Rough figures, taken from calculations and perturbed at random.

Evaluating the transition level above valence band (+1/-1) for an interstitial F atom in zinc-blende GeSi (modeled as an ordered alloy) (remark: F_i(+1) can rearrange into a lower defect; F_i can rearrange into a lower defect) with approximate HSE06 gives 0.73 eV.
Modelling a PtTeS/Mo0.75W0.25Se2 van der Waals heterostructure (remark: this method failed a lab check: barrier for holes) with approximate r2SCAN+rVV10 with HSE06 band edges, one finds that the hole barrier from the lower sheet into the upper is 0.95 eV.
According to approximate HSE06, the segregation energy (from the interior of Ge) for Pb substituting for Ge or Si at the interface of Ge grown on Si0.25Ge0.75(001) (at a coverage of 1.59 × 10¹⁴ atoms cm⁻²) (remark: the alloy is an ordered stand-in) equals about -0.01 eV.
The short answer is that the approximate r2SCAN+rVV10 with HSE06 band edges electron barrier from the lower sheet into the upper for an YOI/SnO van der Waals heterostructure is 0.01 eV.
When the Ti–vacancy pair moving on the Zn sublattice in cubic SZn (F-43m, cubic, zinc-blende, charge state 0) is treated with approximate r2SCAN, the top of the highest hop in which the guest moves is 1.41 eV.
Evaluating the upper bound on the migration barrier (in all three dimensions) for Cl hopping between interstitial positions in tetragonal HfO4Si (I4_1/amd, tetragonal, zircon-type, charge state +1) (remark: The lowest form's or the saddle's largest moves, in the smaller cell and then in HSE06, add up to over 0.8 Å, so HSE06's value is less sure) with approximate r2SCAN gives 0.87 eV.
[approximate r2SCAN+rVV10 with HSE06 band edges] The conduction offset (film less substrate) for P6_3mc BeO(11-20) on a R-3m BaTiF6(11-20) substrate is about 5.53 eV.
Going by approximate r2SCAN, the metastable transition level above valence band (+1/0) for C on Al's site next to C on Al's site in alpha-Al2O3 (R-3c) (remark: the host may rearrange around C_Al–C_Al(0); C_Al–C_Al(0) may not be converged) should be about 0.67 eV.
Density functional theory with approximate r2SCAN puts the segregation energy (from the interior of In0.5Ga0.5P) for a substitutional Mg impurity (Ga or In site) at the In0.5Ga0.5P/GaAs(001) interface (at a coverage of 1.56 × 10¹⁴ atoms cm⁻²) at about -0.11 eV.
Modelling the In0.5Al0.5P/In0.5Ga0.5P(001) heterojunction with an interfacial O_P defect (at a coverage of 1.55 × 10¹⁴ atoms cm⁻²) with approximate HSE06, one finds that the energy relative to the main interface site (in place of P, in the interior of In0.5Ga0.5P) is about 0.98 eV.
The binding energy (positive if they attract) (between neutral defects) that approximate HSE06 assigns to a Cl–Ti defect pair (Cl_{O}–Ti_{Ga}) in monoclinic Ga2O3 is about -0.48 eV.
The hole barrier from the lower sheet into the upper obtained with approximate r2SCAN+rVV10 with HSE06 band edges for a HfS2/Bi2Te2S van der Waals heterostructure (remark: this method failed a lab check: barrier for holes) is 1.11 eV.
With approximate r2SCAN, the migration barrier (in all three dimensions) for Si migration by the interstitial mechanism in In2O3 (Ia-3, bixbyite, charge +4) is 2.53 eV.
The approximate r2SCAN data give the top of the highest hop in which the guest moves for the Nb–vacancy pair moving on the Zr sublattice in cubic NZr (Fm-3m, cubic, rock-salt) as 3.4 eV.
Within approximate HSE06+SOC, the electron barrier from the first layer into the second for an InAsSb (Sb content 18.75%)/In0.5Ga0.5As0.9375Sb0.0625 heterostructure, pseudomorphic on GaSb(001) comes to 0.0 eV.
Going by approximate r2SCAN+rVV10 with HSE06 band edges, the valence offset (film less substrate) for Pmc2_1 ScAlN2(100) [wurtzite (11-20)] on a P6_3/mmc MoTe2(0001) substrate should be 0.42 eV.
For a Pb3Ti electrode on a-SiO2 (remark: a learned potential made the glass), approximate r2SCAN gives the unrelaxed work of separation as about 0.15 J/m².
